ML-r²SCAN with HSE06 band edges predicts that the MgRh/Si(110) interface (remark: this method failed a lab check) has an electron Schottky barrier of 0.58 eV. ML-r²SCAN with HSE06 band edges predicts that the Zr2Cu/β-Ga2O3(-201) interface (remark: this method failed a lab check) has an electron Schottky barrier of -0.26 eV. ML-r²SCAN with HSE06 band edges gives the VCoSi/Si(111) interface (remark: this method failed a lab check) an electron Schottky barrier of 0.52 eV. ML-r²SCAN with HSE06 band edges gives the HfZn2/AlN(10-10) interface (remark: this method failed a lab check) an electron Schottky barrier of 2.54 eV. ML-r²SCAN with HSE06 band edges predicts that the ScSn2/Ga2AsSb(001) interface (remark: this method failed a lab check) has an electron Schottky barrier of -0.19 eV. ML-r²SCAN with HSE06 band edges gives the Mo/3C-SiC(001) interface (remark: this method failed a lab check) an electron Schottky barrier of 0.51 eV. ML-r²SCAN with HSE06 band edges gives the Ni2Ga3/H-terminated diamond(110) interface (remark: this method failed a lab check) an electron Schottky barrier of 4.91 eV. ML-r²SCAN with HSE06 band edges gives the NiSb/Si(110) interface (remark: this method failed a lab check) an electron Schottky barrier of 0.57 eV. ML-r²SCAN with HSE06 band edges gives the Nb3Pt/AlN(000-1) interface (remark: this method failed a lab check) an electron Schottky barrier of 2.05 eV. ML-r²SCAN with HSE06 band edges predicts that the ScPd2Ga/AlGaN2(10-10) interface (remark: this method failed a lab check) has an electron Schottky barrier of 1.70 eV. ML-r²SCAN with HSE06 band edges predicts that the TaPd3/AlSb(001) interface (remark: this method failed a lab check) has an electron Schottky barrier of 1.01 eV. ML-r²SCAN with HSE06 band edges gives the YRh5/AlSb(001) interface (remark: this method failed a lab check) an electron Schottky barrier of 0.90 eV. ML-r²SCAN with HSE06 band edges predicts that the Ti3Ir/Si(110) interface, with interfacial Al (remark: this method failed a lab check) has an electron Schottky barrier of 0.35 eV. ML-r²SCAN with HSE06 band edges gives the CrB2/Ga2AsSb(110) interface (remark: this method failed a lab check) an electron Schottky barrier of 0.02 eV. ML-r²SCAN with HSE06 band edges predicts that the Ti2Cu3/AlGaN2(000-1) interface (remark: this method failed a lab check) has an electron Schottky barrier of 1.49 eV. ML-r²SCAN with HSE06 band edges gives NbIr on AlGaN2(10-10) (remark: this method failed a lab check) an electron Schottky barrier of 1.79 eV. ML-r²SCAN with HSE06 band edges gives ScAu on In2AsP(110) (remark: this method failed a lab check) an electron Schottky barrier of -0.22 eV. ML-r²SCAN with HSE06 band edges predicts that TiRu on Ga2AsSb(001) (remark: this method failed a lab check) has an electron Schottky barrier of 0.09 eV. ML-r²SCAN with HSE06 band edges gives the Re2P/ZnTe(110) interface (remark: this method failed a lab check) an electron Schottky barrier of 1.18 eV. ML-r²SCAN with HSE06 band edges predicts that HfPd3 on c-BN(110) (remark: this method failed a lab check) has an electron Schottky barrier of 2.78 eV. ML-r²SCAN with HSE06 band edges predicts that the CaSn3/Si(111) interface, with interfacial Ge (remark: this method failed a lab check) has an electron Schottky barrier of 0.47 eV. ML-r²SCAN with HSE06 band edges predicts that the TaPd3/ZnO(0001) interface (remark: this method failed a lab check) has an electron Schottky barrier of -0.55 eV. ML-r²SCAN with HSE06 band edges predicts that the Cu2Sb/AlN(000-1) interface (remark: this method failed a lab check) has an electron Schottky barrier of 3.37 eV. ML-r²SCAN with HSE06 band edges predicts that ZrOs2 on β-Ga2O3(100) (remark: this method failed a lab check) has an electron Schottky barrier of 0.24 eV.